HfNbSn<sub>2</sub>P<sub>2</sub> (space group P4mm)
functional: ML-r²SCAN
spectral reflectance R(λ) at 633 nm: 48.3 %

MgY2 (space group I4/mmm)
functional: ML-r²SCAN
spectral reflectance R(λ) at 633 nm: 54.3 %